| compound | space group | theory | speed of sound (longitudinal) [km/s] |
|---|---|---|---|
| trigonal Y₃TlTe₆ | P31c | ML-r²SCAN+rVV10 | 2.75 |
| orthorhombic V₆BiGe₂ | Immm | ML-r2SCAN | 5.07 |
| rhombohedral BaNiCuGe | R3m | ML-r2SCAN | 4.01 |
| NiAl5 | P321 | ML-r2SCAN | 7.33 |